Properties predicted by machine learning for real and hypothetical materials (not first-principles results)

ML-r2SCAN meta-GGA run on Al8In4Sb3P9 (space group #215) finished: electronic dielectric permittivity ε_el (r2SCAN meta-GGA) = 9.2
ML-HSE06 hybrid DFT run on NaInMo2O8 (space group #33) finished: electronic part of the relative permittivity (ε_el) = 3.27